LiNaTe in Pnma, #62
functional: ML-r2SCAN+rVV10
bulk modulus: 27.0 GPa